Learned estimates of DFT results for real and hypothetical materials (not first-principles results):

compound  space group  case  method  remark  result
monoclinic GaIn₂P₃  Cc  antisite P on the In sublattice (P_In)  ML-r²SCAN with HSE06 band edges  further charges may be stable  ε(0/+) − E_v 1.12 eV
bilayer NbNiTe₅  -  -  ML-r²SCAN+rVV10  this method failed a lab check  work of adhesion 0.351 J/m2
orthorhombic AlBiCl₆  Cmmm  -  ML-r²SCAN+rVV10  -  effective mass of a hole (m*_h) 2.51 m0
(111)-oriented orthorhombic Nb₅SbTaW surface  Pmm2  -  ML-r²SCAN  -  work function Φ 3.88 eV
monoclinic NNaO  P2₁/c  substitutional Cl on the O site (Cl_O)  ML-r²SCAN with HSE06 band edges  further charges may be stable  acceptor ionization energy (-/0) 2.95 eV
K3Rb3SnTeSe2S8  P-1  -  ML-r²SCAN  -  isotropic average of the lattice thermal conductivity tensor at 300 K without isotopic disorder (phonon Boltzmann equation, r2SCAN meta-GGA) 0.37 W/(m K)
orthorhombic BGaPdSb  Pmmm  -  ML-r²SCAN  -  bulk modulus B 97 GPa
(11-22)-oriented trigonal AlGaMo surface  P3₂12  -  ML-r²SCAN  -  surface formation energy 1.96 J/m2
trigonal FeLaO₅Si  P3₁  T = 300 K  ML-r²SCAN  -  k_L (no isotope scattering) 2.10 W/(m K)
Hf₀.₆₄Si₀.₃₆O₀.₈₆N₀.₇₆ glass  -  -  ML-r²SCAN+rVV10  a learned potential made the glass  ΔE_f -2.47 eV per atom
tetragonal MnNiO₆Sb  P4₂nm  -  ML-r²SCAN+U and HSE06  -  static dielectric constant 15.6
monoclinic F₇In₂Mn  C2/c  -  ML-r²SCAN and HSE06  -  static dielectric constant 11.9
face-centered cubic Ag  -  Ni in dilute solid solution  ML-r²SCAN  -  ΔH_sol (elemental solute reference) 0.94 eV
La2N3H3  P-1  H on N's site  ML-DD-RSH-CAM  further charges may be stable  ε(0/+) − E_v 2.12 eV
rhombohedral C₄NTa₅  R-3m  -  ML-r²SCAN  -  bulk modulus B 341 GPa
(221)-oriented tetragonal Mn₃Sn₂ surface  P4/mbm  -  ML-r²SCAN  -  work function Φ 4.25 eV
SiO₂–Nb₂O₅ glass (96.4 mol% SiO₂, 3.6 mol% Nb₂O₅)  -  -  ML-r²SCAN+rVV10  a learned potential made the glass  gravimetric density 2.35 g/cc
Y₀.₅Bi₀.₅Sc₀.₇₅Lu₀.₂₅O₃/SrZrₓSn₁₋ₓO₃ (x = 0.5) interface, strained to GdScO₃ (001)  -  -  an ML model of a dielectric-dependent hybrid + SOC  this method failed a lab check  VBO (first layer − the second layer) 1.66 eV
trigonal OTl₃  P312  neutral Tl-site vacancy (V_Tl), at the Tl-rich extreme  ML-r²SCAN  -  E_f 0.82 eV
rhombohedral Au₈Ga₁₂In₁₁Mg₇  R3m  -  ML-r²SCAN  -  E_f -0.26 eV per atom
(310)-oriented cubic Pm₄Si₃ surface  I-43d  -  ML-r²SCAN  -  surface formation energy 1.21 J/m2
BaCuTe2  P4/nmm  -  ML-r²SCAN  -  bulk modulus B 37.6 GPa
trigonal Br₉Cs₂Fr₄K₃  P-3m1  diffusion of interstitial K, ion charge: 1, path: the easiest  ML-r²SCAN+rVV10 on a learned potential's paths  -  migration barrier 0.40 eV
amorphous Si20Ga15Se59S6  -  -  ML-HSE  a learned potential made the glass  estimated E_gap (excl. tail states) 2.64 eV